# Properties predicted by machine learning for materials that may not exist

A Sn-for-Sb substitution (SnSb) in GaPt₂SbZr₂ [I4̄2d] (in the growth that favours it most) was studied in ML-r²SCAN with HSE06 band edges (remark: further charges may be stable), where its E_form at the VBM (q = 0) equals 0.57 eV.
Br₅GdLiRb [C2/c] was studied in ML-r²SCAN + SOC, where its spin splitting ΔEVB equals 0.00 meV.
Within ML-r²SCAN + SOC, C14H14IO3 [P-1] is found to have a r2SCAN Eg w/ SOC of 2.52 eV.
Within ML-DFT (r2SCAN), NiRh₄Y₅ [P4/mmm] is found to have an ε2^inter(3 eV) of 8.8.
a-Si₇₂N₂₀H₈ (ρ = 2.401 g/cm³) was studied in ML-r²SCAN+rVV10 (remark: a learned potential made the glass), where its mean bond length ⟨d⟩ equals 2.148 angstrom.
CuS₄Sc₂ [P2₁/c] was studied in ML-r²SCAN shifted to the HSE06 gap, where its absorption coefficient at 589 nm from direct transitions equals 0.1 per μm.
Within ML-r²SCAN+U, F₆GaKLi₂ [Fm3̄m] is found to have a C11 of 98 GPa.
A neutral Cu vacancy (VCu) in CuPtZn₂ [P2₁/m] (Cu-rich) was studied in ML-DFT (r2SCAN), where its net magnetic moment change Δμ equals 0.01 μB.
Al₂₇Co₆F₂ [R3̄m] was studied in ML-DFT (r2SCAN), where its cohesive energy per atom equals 4.18 eV/atom.
CCa₂ [Fm3̄m] was studied in ML-DFT (r2SCAN), where its predicted direct band gap deformation potential ∂Eg,dir/∂ln V equals 0.34 eV.
C₆H₆N₂O₃ [P1̄] was studied in ML-r²SCAN+rVV10, where its Debye sound velocity vD equals 2.38 km/s.
Within ML-r²SCAN and r²SCAN+rVV10, Mg2HgZn2Te5 [I-4m2] is found to have a refractive index of 2.69.